# Machine-learning estimates for known or invented materials (not simulated directly)

At the ML-r²SCAN level, Zn2ScNbO6 (R3) (at 300 K) shows a tunnelling contribution as a percentage of thermal conductivity of 19.9.